Estimates, from a fitted model

Columns: ML-estimated CTE [10⁻⁶ K⁻¹]; ML-estimated thermal conductivity [W/(cm K)]
Sr2PrSbO6: 9 0.021
YbInO₃ (Pnma, orthorhombic): 9 0.052
GeTeO₄: 12 0.027
Co₀.₇Mn₀.₃: 11 0.51
Hf₀.₃Zr₀.₇N₀.₅₆ (Fm3̄m, cubic): 6.7 0.21
Ti₃AlC₀.₉₉B₀.₀₁N: 8.0 0.21
Rh₀.₅₄Cu₁.₄₆: 13 0.63
Pr₀.₁₅Gd₀.₈₅Cl₃: 21 0.011